Approximate values from a learned model for known or invented materials

According to ML-r2SCAN meta-GGA, Y2Co3Ga5 in P-4m2 has an unscreened plasma frequency of 2.3 eV.
At the ML-r2SCAN meta-GGA level, ZrTi2ZnN in P4/mmm shows an unscreened plasma frequency of 2.9 eV.
According to ML-r2SCAN meta-GGA, SrHg2 in Imma has an unscreened plasma frequency of 4.0 eV.
At the ML-r2SCAN meta-GGA level, ScMnSn in P-62m shows an unscreened plasma frequency of 1.8 eV.
According to ML-r2SCAN meta-GGA, Sr5Ca2Pt2Au7 in P-31m has an unscreened plasma frequency of 3.3 eV.
According to ML-r2SCAN meta-GGA, TiMo2In2C2 in P3m1 has an unscreened plasma frequency of 3.8 eV.
At the ML-r2SCAN meta-GGA level, SiMn4Al3 in R-3m shows an unscreened plasma frequency of 3.6 eV.
According to ML-r2SCAN meta-GGA, Na2MgInS4 in I-4 has an unscreened plasma frequency of 1.5 eV.
According to ML-r2SCAN meta-GGA, Nb3CuN in Pm-3m has an unscreened plasma frequency of 4.2 eV.
According to ML-r2SCAN meta-GGA, CaYMg10Zr2Ir4 in C2 has an unscreened plasma frequency of 2.8 eV.
At the ML-r2SCAN meta-GGA level, ScZrAl2 in Pmma shows an unscreened plasma frequency of 3.3 eV.
At the ML-r2SCAN meta-GGA level, Hf3Ni4B4N3 in I4/mmm shows an unscreened plasma frequency of 3.8 eV.
At the ML-r2SCAN meta-GGA level, La2Mg4NiAu in Amm2 shows an unscreened plasma frequency of 3.0 eV.
At the ML-r2SCAN meta-GGA level, MnFe3Sn3Ir6Au4 in I-42m shows an unscreened plasma frequency of 3.2 eV.
At the ML-r2SCAN meta-GGA level, HfTa2Si4 in Immm shows an unscreened plasma frequency of 3.0 eV.
According to ML-r2SCAN meta-GGA, Ag2SbF6 in P4_2/mnm has an unscreened plasma frequency of 1.5 eV.